Estimated by a model fitted to DFT

compound; functional; remark; work of separation [J/m²]
Fm-3m VN(100) on I4/mmm In(110); ML-r²SCAN+rVV10; -; 0.9
P4₂/mnm Ti₂N(110)/I4₁22 CdAs₂(110); ML-r²SCAN+rVV10; this method failed a lab check: work of separation; 3.4
Ga(010) on CdF2(110) (fluorite structure); ML-r²SCAN+rVV10; this method failed a lab check: a work of adhesion's change between two substrates; 1.1
Fm3̄m Cs₂PbCl₆(110)/Fm3̄m RbI(110); ML-r²SCAN+rVV10; -; 0.3
Ag(001) coating on Zr-terminated SrZrO₃(010); ML-r²SCAN+rVV10; this method failed a lab check: a work of adhesion's change between two substrates; 0.9
P6₃/mmc GaS(0001)/P6/mmm Li₃N(101̄0); ML-r²SCAN+rVV10; -; 0.4
P6₃/mmc V₂AlC(0001)/C2/m BiSe₂(100); ML-r²SCAN+rVV10; this method failed a lab check: work of separation; 3.5
Fm3̄m VN(100)/Fd3̄m ZrMo₂(111); ML-r²SCAN+rVV10; -; 3.4
Pm3̄n Mo₃Si(111)/P6̄2m CaAgP(0001); ML-r²SCAN+rVV10; this method failed a lab check: work of separation; 1.8
P6₃/mcm Zr₅Si₃(101̄0)/P6₃/mmc RhTe(101̄0); ML-r²SCAN+rVV10; -; 2.8
P-4m2 InGaAs2(001) [zincblende (100)] on R-3m Sr2NBr(10-14); ML-r²SCAN+rVV10; -; 1.1
Pm3̄m ScAl₃(111)/Pm3̄m CsCl(110); ML-r²SCAN+rVV10; this method failed a lab check: work of separation; 0.4